Estimated by a model fitted to DFT

Formula  Space group  Case  Method  Remark  Result
4H-SiC  P63mc  Al on Si's site next to Al on Si's site  ML-predicted HSE06 hybrid DFT  shallow levels aren't counted  transition level above valence band (-1/-2) 0.83 eV
diamond cubic Si  Fd-3m  P on Si's site next to interstitial Co  surrogate HSE06 hybrid DFT  shallow levels aren't counted  transition level above valence band (+2/+1) 0.6 eV